Estimated by a model fitted to DFT

[surrogate HSE] Ga1 N1, pair made of substitutional Lu on the Ga site and substitutional Cd on the Ga site (Lu(Ga)–Cd(Ga)) (remark: shallow levels aren't counted): transition level below conduction band (+1/0) = 3.19 eV